These calculated values have been blurred a little, so none is exact.

For the pairing energy (neutral pair from neutral constituents, isolated defects minus complex) for Al on In's site next to Hf on In's site in bixbyite In2O3 (Ia-3), the approximate HSE06 value is about -0.4 eV.
At the approximate HSE06 level, the pairing energy (neutral pair from neutral constituents, isolated defects minus complex) for a Ga-for-Si substitution adjacent to interstitial F in 4H-SiC is about 2.54 eV.
Question: For S on O's site next to interstitial F in monoclinic HfO2 (P21/c) (remark: S_O–F_i can rearrange into a lower defect; the host may rearrange around F_i(0); F_i can rearrange into a lower defect), what is the pairing energy (neutral pair from neutral constituents, isolated defects minus complex) in approximate HSE06? Answer: 1.61 eV.
The pairing energy (neutral pair from neutral constituents, isolated defects minus complex) that approximate HSE06 assigns to a vacant O site adjacent to a vacant O site in rutile GeO₂ (P4₂/mnm) is about 0.68 eV.
Approximate HSE06 pairing energy (neutral pair from neutral constituents, isolated defects minus complex) for Be on Ga's site next to Ge on Ga's site in wurtzite GaN (P63mc): 3.48 eV.
When a C-for-Si substitution adjacent to a P-for-Ge substitution in zinc-blende Si₀.₅Ge₀.₅ (an ordered alloy) (remark: C_Si–P_Ge(0) can rearrange into a lower defect; C_Si(0) can rearrange into a lower defect) is treated with approximate HSE06, the pairing energy (neutral pair from neutral constituents, isolated defects minus complex) is about 0.04 eV.
Result for B on Ga's site next to Zn on Ga's site in wurtzite GaN (P63mc), approximate HSE06 level, pairing energy (neutral pair from neutral constituents, isolated defects minus complex): 0.54 eV.
The approximate HSE06 functional places the pairing energy (neutral pair from neutral constituents, isolated defects minus complex) for a vacant O site adjacent to interstitial H in argutite (GeO₂) (remark: the atom fills the vacancy) at about 1.40 eV.
For reference, the approximate HSE06 pairing energy (neutral pair from neutral constituents, isolated defects minus complex) for a Ca-for-Zr substitution adjacent to a F-for-O substitution in monoclinic ZrO₂ (remark: the host may rearrange around Ca_Zr(0)) is 4.1 eV.
The pairing energy (neutral pair from neutral constituents, isolated defects minus complex) for an Al-for-Mg substitution adjacent to a N-for-O substitution in rock-salt MgO, according to approximate HSE06, is about 5.48 eV.
Turning to a N-for-Se substitution adjacent to a vacant Se site in 2H-WSe₂, the approximate HSE06 pairing energy (neutral pair from neutral constituents, isolated defects minus complex) amounts to about 0.67 eV.
With approximate HSE06, the pairing energy (neutral pair from neutral constituents, isolated defects minus complex) for a N-for-O substitution adjacent to interstitial H in monoclinic Ga₂O₃ is 4.02 eV.
